Rough figures, taken from calculations and perturbed at random

1. HfZrO4 (Pc), C in place of one O atom paired with Sc in place of one Hf atom, an ordered alloy: approximate HSE06 -1/-3 transition level relative to the CBM (downward) 1.87 eV
2. monoclinic HfO2, nearest-neighbour pair of the S_O substitutional defect and Si substituting for Hf: approximate HSE06 (remark: the host may rearrange around S_O–Si_Hf(+8); S_O–Si_Hf(+8) may not be converged; S_O–Si_Hf(+4) has rearranged away from the named sites; a level of S_O–Si_Hf may be missing) energy of the +8/+4 transition below the conduction band bottom 5.6 eV
3. θ-Al2O3, complex of the V_Al defect and one H atom in an interstitial position at nearest-neighbour separation: approximate HSE06 (remark: v_Al–H_i(-4) may not be converged) energy of the -2/-4 transition below the conduction band bottom -0.06 eV